Machine-learning estimates, not calculations

When the nearest-neighbour configuration of Te occupying one O site and one Be atom in an interstitial position in HfO2 (Pca21) is calculated with ML-estimated HSE06, the E_B (neutral) is 0.63 eV.
When an empty P lattice site directly beside the F interstitial in zinc-blende InP is calculated with surrogate HSE06, the stabilization energy of the pair in v_P(+1) + F_i(-1) → v_P–F_i(0) is 1.36 eV.
When a complex of Sn substituting for Si and an O vacancy in α-quartz SiO2 (P3221) is calculated with estimated HSE06, the binding energy associated with Sn_Si(-1) + v_O(0) → Sn_Si–v_O(-1) is 1.89 eV.
We ran ML-HSE06 on Y on Al's site next to interstitial Cl in wurtzite AlN (P63mc) and found that its neutral-state association energy is 0.53 eV.
When a nearest-neighbor pair of C in place of one Sc atom and a C atom occupying an O site in cubic Sc2O3 (Ia-3) is calculated with surrogate HSE06 (remark: shallow levels aren't counted), the +5/+3 thermodynamic level (from VBM) is 2.26 eV.
We ran estimated r2SCAN on the 0 state of mobile interstitial Mg in Al2O3 (θ-phase) and found that its long-range migration barrier is 0.64 eV.
We ran estimated HSE06 on Mg on Cu's site next to interstitial Mn in cuprite Cu2O and found that its binding energy of the pair in charge state +2 is -0.07 eV.
We ran ML-predicted HSE06 on a vacant Si site directly beside a single C interstitial in silicon and found that its charge-neutral pair binding energy is 3.23 eV.
We ran surrogate HSE06 on an oxygen interstitial beside carbon substituting for oxygen in cubic In2O3 and found that its binding energy for C_O(+4) + O_i(0) → C_O–O_i(+4) is 3.01 eV.
We ran ML-estimated HSE06 on Ga on Si's site next to Te on C's site in 4H-SiC and found that its binding energy (positive if they attract) (Ga_Si(-1) + Te_C(+2) → Ga_Si–Te_C(+1)) is 1.33 eV.
When Sr replacing a B atom next to Y substituting for B in cubic BN is calculated with estimated HSE06, the E_B (neutral) is 0.96 eV.
When Zn_N + V_N complex in ZrN (rock-salt) is calculated with ML-estimated r2SCAN, the migration barrier is 3.76 eV.
When a nearest-neighbor pair of substitutional P on the Ga sublattice and O in place of one As atom in zinc-blende GaAs is calculated with surrogate HSE06, the binding energy (positive if they attract) (O_As(-1) + P_Ga(0) → O_As–P_Ga(-1)) is 1.31 eV.
When Ta_int in the +5 charge state in CaF2 (fluorite-type) is calculated with surrogate HSE06, the hopping barrier for long-range diffusion is 3.31 eV.
We ran ML-predicted HSE06 on Sc replacing a W atom beside substitutional Li on the W sublattice in 2H-WSe2 and found that its charge-neutral pair binding energy is 1.58 eV.
When a complex of a vanadium interstitial defect and a C-for-O substitution in β-Ga2O3 (C2/m) is calculated with surrogate HSE06 (remark: shallow levels aren't counted), the transition level (5+/3+) below E_c is 2.66 eV.
We ran ML-predicted HSE06 on the Al_Hf-F_i pair in HfZrO4 (Pc) (an ordered alloy) (remark: shallow levels aren't counted) and found that its (0/-2) level measured from the valence band maximum is 1.77 eV.
We ran ML-predicted HSE06 on the 1NN complex of an interstitial H atom with the Sr-on-Si substitution in beta-Si3N4 and found that its binding energy at E_F = the conduction band's bottom is -0.66 eV.
We ran ML-estimated HSE06 on the Sn_Si-Cl_i complex in hafnon, HfSiO4 (remark: shallow levels aren't counted) and found that its transition level above valence band (+1/0) is 3.24 eV.
We ran ML-HSE06 on one Mg atom in place of a host Ga atom adjacent to a single Nb atom replacing Ga in wurtzite GaN (P63mc) and found that its binding energy with the Fermi level at the valence band's top is 0.93 eV.
When a vacancy of Si next to interstitial Cu in orthorhombic Si2N2O is calculated with surrogate HSE06 (remark: shallow levels aren't counted), the transition level above valence band (0/-1) is 2.01 eV.
When mobile interstitial Fe, q = 0 in GeO2 (P3121) (α-quartz) is calculated with estimated r2SCAN, the migration enthalpy is 0.47 eV.
When Y-site Nb with an adjacent Y vacancy in charge state -1 in YOF (R-3m) (rhombohedral) is calculated with surrogate HSE06, the kinetic barrier to long-range diffusion is 3.45 eV.
We ran ML-HSE06 on sodium substituting for tungsten next to an extra, interstitial hydrogen atom in 2H-WS2 (remark: shallow levels aren't counted) and found that its 0/-1 level relative to the VBM is 0.3 eV.